ML estimates for known or invented materials.

We ran ML-r2SCAN+rVV10 with HSE06 band edges on the Hg self-interstitial in Hg7 Te8 Zn1 (space group No. 216) (in the growth that favours it most) (remark: further charges may be stable) and found that its formation energy with the Fermi level at midgap is 0.68 eV.